Surrogate-model predictions

| crystal | method | remark | work of separation [J/m2] |
|---|---|---|---|
| AgGaSe2(110) [I-42d]/LaInO3(100) [Pnma] | ML-estimated r2SCAN+rVV10 | - | 1.08 |
| Nb3Pt(110) [Pm-3n]/HfSi(001) [Pnma] | ML-estimated r2SCAN+rVV10 | - | 3.61 |
| CoSi2(111)/Re(0001) interface | ML-estimated r2SCAN+rVV10 | this method has passed no lab check, and failed one on pairs that react | 4.42 |
| Ti3Al(10-10) [P63/mmc]/Ta2Ni(110) [I4/mcm] | ML-estimated r2SCAN+rVV10 | - | 4.86 |